ML estimates for possibly hypothetical materials

Within ML-r²SCAN, orthorhombic Ru5Sn7 (P2_12_12_1) is found to have a ΔHf (incl. SOC) of -0.12 eV per atom. Within ML-r2SCAN+rVV10, triclinic MgAg2F6 (P-1) is found to have a DOS-weighted average phonon frequency ωav of 254 cm⁻¹. tetragonal CuMn7Te16 (I-4) was studied in ML-r2SCAN+rVV10, where its cohesive energy of the solid equals 3.13 eV per atom. tetragonal Ca5Tm8Zn4O21 (I4/m) was studied in ML-r²SCAN, where its m* (hole polaron) equals 4.5 m_e. a-As0.4Ge0.36Te0.24 was studied in ML-r2SCAN+rVV10 (remark: a learned potential made the glass), where its average coordination number equals 3.1. orthorhombic FePt3O6 (Cmmm) was studied in ML-r2SCAN+U, where its Poisson's ratio equals 0.346. BaIrZnPd3 (P-6) was studied in ML-r²SCAN, where its Poisson's ratio equals 0.336. Within ML-r2SCAN+U shifted to the HSE06 gap, rhombohedral La2MnSnO6 (R3) is found to have a limiting efficiency of a 0.5-micrometre-thick solar cell based on the direct absorption spectrum of 0.2 %. Within ML-r²SCAN, tetragonal Cr9IrGe2 (P4/mmm) is found to have a lowest plasma frequency ωp of 1.72 eV. Within ML-r2SCAN+rVV10, monoclinic Li2HgGeTe3Se (Cm) is found to have an estimated direct band gap of 0.93 eV. Within ML-r²SCAN, Ba4In3Cu3Rh4 (Cmcm) is found to have an intensity reflection coefficient at 450 nm of 49.1 %. Within ML-r²SCAN, orthorhombic Mn7ZnCu7Au21 (C222) is found to have an Im ε_inter at ħω = 1.25 eV of 23.0. Within ML-r2SCAN+rVV10, CoTaTe5 (Cmcm) is found to have a lowest plasma frequency ωp of 1.42 eV. tetragonal Rb2KOBr (P4/mmm) was studied in ML-r²SCAN, where its elastic modulus c66 equals 8.4 GPa. Within ML-r2SCAN+rVV10, XeF4(100) on InN(0001) (P6_3/mmc) is found to have a shortest nearest-neighbor distance across the interface of 1.88 Å. P-3m1 BaMg2As2(0001) on Pmc21 ScAlN2(110) [wurtzite (10-10)], fit 2 was studied in ML-r2SCAN+rVV10 with HSE06 band edges, where its conduction band discontinuity ΔEc (positive if higher in BaMg2As2) equals -1.16 eV.